Machine-learning estimates (not calculations)

According to ML-r2SCAN, the (10-2) surface of FeAsP (space group P21/c) has an ionization potential of 5.03 eV.
At the ML-r2SCAN+rVV10 level, YB₃O₆ (101) (space group #1) shows an ionization potential of 7.24 eV.
At the ML-r2SCAN+rVV10 level, ZrAgCsSe₃ (101̄) (space group #11) shows an ionization potential of 2.31 eV.
At the ML-r2SCAN+rVV10 level, Nb₂Li₂SeS₃ (0001) (space group #147) shows an ionization potential of 2.28 eV.
According to ML-r2SCAN+U, the (010) surface of Ca2NiTeO6 (space group P21/c) has an ionization potential of 6.48 eV.
At the ML-r2SCAN+rVV10 level, the (103) surface of PrPS4 (space group I41/amd) (remark: 4f levels left out) shows an ionization potential of 6.29 eV.
At the ML-r2SCAN+rVV10 level, MgSb₂Te₄ (0001) (space group #166) shows an ionization potential of 5.09 eV.
According to ML-r2SCAN+U, the (001) surface of Li2MnO3 (space group C2/m) has an ionization potential of 3.95 eV.
According to ML-r2SCAN, Nb₂PbAs₂O₉ (0001) (space group #166) has an ionization potential of 6.09 eV.
According to ML-r2SCAN+rVV10, Mo₆ZrO₂₀ (103) (space group #12) has an ionization potential of 8.33 eV.
According to ML-r2SCAN, the (111) surface of SrZn(SeO4)2 (space group P-1) has an ionization potential of 7.99 eV.
According to ML-r2SCAN+rVV10, CdBe₂Se₃ (010) (space group #9) has an ionization potential of 6.16 eV.